Rough figures, taken from calculations and perturbed at random

θ-Al2O3 (C2/m), Si on Al's site next to Si on Al's site by approximate DFT-HSE06 → E_bind for Fermi level at the conduction band minimum (energy released on pairing) 1.21 eV